A fitted model's guesses for known or invented materials (not first-principles results)

the RbSmS2(10-14) [R-3m]/ZnGa2O4(100) [Fd-3m] interface was studied in ML-r²SCAN+rVV10 (remark: this method failed a lab check), where its work of separation equals 1.37 J/m².

Within ML-r²SCAN+rVV10, Pbam Pb3O4(100) on Pa-3 MgSe2(100) (remark: this method failed a lab check) is found to have a work of separation of 0.74 J/m².

the ScN(100) [Fm-3m]/MgF2(110) [P4_2/mnm] interface was studied in ML-r²SCAN+rVV10 (remark: this method failed a lab check), where its work of separation equals 0.65 J/m².

Within ML-r²SCAN+rVV10, the ZrS2(0001) [P-3m1]/WSe2(0001) [P6_3/mmc] interface, coincidence cell 2 (remark: this method failed a lab check) is found to have a work of separation of 0.30 J/m².

the GaN(10-10) [P6_3mc]/YNiBi(100) [F-43m] interface was studied in ML-r²SCAN+rVV10 (remark: this method failed a lab check), where its work of separation equals 1.81 J/m².

Within ML-r²SCAN+rVV10, the GaS(0001) [P6_3/mmc]/WN(10-10) [P-6m2] interface (remark: this method failed a lab check) is found to have a work of separation of 0.34 J/m².

Within ML-r²SCAN+rVV10, Fm-3m LiCl(100) on Pmc21 ScAlN2(110) [wurtzite (10-10)], fit 3 (remark: this method failed a lab check) is found to have a work of separation of 0.85 J/m².

P63/mmc Pr(0001) on Pm-3m ZrRu(100), fit 4 was studied in ML-r²SCAN+rVV10 (remark: this method failed a lab check), where its work of separation equals 3.48 J/m².

Within ML-r²SCAN+rVV10, the RbLuO2(0001) [R-3m]/Ca4As2O(101) [I4/mmm] interface, coincidence cell 3 (remark: this method failed a lab check) is found to have a work of separation of 0.55 J/m².

I-4 Zr3Te(100) on I-42m Cu2WS4(001) was studied in ML-r²SCAN+rVV10 (remark: this method failed a lab check), where its work of separation equals 1.89 J/m².

Within ML-r²SCAN+rVV10, the C(0001) [P6_3/mmc]/MnPt(110) [P4/mmm] interface, coincidence cell 3 (remark: this method failed a lab check) is found to have a work of separation of 0.53 J/m².

the AlF3(10-14) [R-3c]/BaSnO3(110) [Pm-3m] interface, coincidence cell 2 was studied in ML-r²SCAN+rVV10 (remark: this method failed a lab check), where its work of separation equals 2.00 J/m².

Within ML-r²SCAN+rVV10, Pm-3m Ti3AlN(100) on P63/mmc LiNbO2(0001) (remark: this method failed a lab check) is found to have a work of separation of 1.01 J/m².

the NbGa3(112) [I4/mmm]/Ag2O(110) [Pn-3m] interface was studied in ML-r²SCAN+rVV10 (remark: this method failed a lab check), where its work of separation equals 2.60 J/m².

the ZrPtGe(001) [Pnma]/PtGe(101) [Pnma] interface, coincidence cell 3 was studied in ML-r²SCAN+rVV10 (remark: this method failed a lab check), where its work of separation equals 3.08 J/m².

P63/mmc Ti2AlN(0001) on Fm-3m CaS(100), fit 2 was studied in ML-r²SCAN+rVV10 (remark: this method failed a lab check), where its work of separation equals 1.32 J/m².